Estimates for ideal, clean interfaces

compound  functional  remark  work of separation [J/m2]
HfSi₂(021) [Cmcm] with an YB₂(101̄0) [P6/mmm] overlayer  ML-predicted r2SCAN+rVV10  -  3.64
Rb₂O(111) [Fm3̄m] with a Pt(111) [Fm3̄m] overlayer  ML-predicted r2SCAN+rVV10  this method failed a lab check: work of separation  0.9
Fm-3m VN(100) on C2/m CuNbO3(110)  ML-predicted r2SCAN+rVV10  this method failed a lab check: work of separation  1.07
P6/mmm HfB2(11-20) on Pm-3m LuPd(100)  ML-predicted r2SCAN+rVV10  -  4.06
Ba₂PbO₄(001) [I4/mmm] with a VN(100) [Fm3̄m] overlayer  ML-predicted r2SCAN+rVV10  this method failed a lab check: work of separation  1.33
TiW(110) [Fd3̄m] [bcc (110)] with a NbSe₂(0001) [P6₃/mmc] overlayer  ML-predicted r2SCAN+rVV10  -  2.51
SrH₂(100) [Pnma] with a Ga₂AsP(100) [P4̄m2] [zincblende (110)] overlayer  ML-predicted r2SCAN+rVV10  -  1.15
BaAg₅(112̄1) [P6/mmm] with a TiAl₃(112) [I4/mmm] overlayer  ML-predicted r2SCAN+rVV10  -  1.96
Sr(0001) [P6₃/mmc] with a NbIr₃(111) [Pm3̄m] overlayer  ML-predicted r2SCAN+rVV10  -  2.57
Cu₃NbSe₄(100) [P4̄3m] with a SrBi₂Ta₂O₉(100) [Cmc2₁] overlayer  ML-predicted r2SCAN+rVV10  -  0.64
SnF₄(001) [I4/mmm] with a Ta₂C(0001) [P3̄m1] overlayer  ML-predicted r2SCAN+rVV10  this method failed a lab check: work of separation  1.82
Ca(001)/B₂O₃(011̄1) stack  ML-predicted r2SCAN+rVV10  this method failed a lab check: a work of adhesion's change between two substrates  0.79
Cu(111)/B-terminated MoB₂(0001) stack  ML-predicted r2SCAN+rVV10  this method has passed no lab check, and failed one on pairs that react  3.25
Fm-3m Ir2P(100) on P63/mcm Zr5Si3(10-10)  ML-predicted r2SCAN+rVV10  -  6.01
Im-3m W(100) on Cmcm NbB(001)  ML-predicted r2SCAN+rVV10  -  5.86
Ti₂GaN(0001) [P6₃/mmc] with a TiTc(110) [Pm3̄m] overlayer  ML-predicted r2SCAN+rVV10  -  5.02
P6/mmm NbB2(10-11) on Pm-3n Nb3Pt(110)  ML-predicted r2SCAN+rVV10  -  4.19
Sr(101̄0) [P6₃/mmc] with a Zr₃O(101̄1) [R3̄c] overlayer  ML-predicted r2SCAN+rVV10  -  1.53
Fm-3m Rh(111) on I4/mmm Bi2O2Se(112)  ML-predicted r2SCAN+rVV10  this method failed a lab check: work of separation  1.67
GaO₂H(100) [Pnma] with a Fe₃Al(100) [Fm3̄m] overlayer  ML-predicted r2SCAN+rVV10  this method failed a lab check: work of separation  1.26
HfO₂(111̄) [P2₁/c] with a HfC(100) [Fm3̄m] overlayer  ML-predicted r2SCAN+rVV10  this method failed a lab check: work of separation  1.48
P-31c Ti6O(10-10) on P-3m1 Nd2O2Se(0001)  ML-predicted r2SCAN+rVV10  this method failed a lab check: work of separation  2.37
ThNi₂(0001) [P6/mmm] with a PdSi(101) [Pnma] overlayer  ML-predicted r2SCAN+rVV10  -  3.49
Au(001)/LaInO₃(100) stack  ML-predicted r2SCAN+rVV10  this method failed a lab check: a work of adhesion's change between two substrates  1.12
Zr(0001)/WB(110) stack  ML-predicted r2SCAN+rVV10  this method has passed no lab check, and failed one on pairs that react  4.6
CoGa₃(001) [P4₂/mnm] with a PtGe₂(101) [Pnnm] overlayer  ML-predicted r2SCAN+rVV10  -  2.64
Pnnm Pd2B(010) on Fm-3m Li2Te(111)  ML-predicted r2SCAN+rVV10  this method failed a lab check: work of separation  1.11
LaGaO₃(001) [Pnma] with a Rb₂O(110) [Fm3̄m] overlayer  ML-predicted r2SCAN+rVV10  -  0.94
P-3m1 Ti2O(10-10) on I4122 CdAs2(110)  ML-predicted r2SCAN+rVV10  this method failed a lab check: work of separation  2.93
CaTi₂O₄(001) [Cmcm] with an Os(0001) [P6₃/mmc] overlayer  ML-predicted r2SCAN+rVV10  -  2.76
TaSb₂(001) [C2/m] with a PrH₂(111) [Fm3̄m] overlayer  ML-predicted r2SCAN+rVV10  -  2.1
Ag₂GeS₃(100) [Cmc2₁] with a SnO₂(110) [P4₂/mnm] overlayer  ML-predicted r2SCAN+rVV10  -  0.43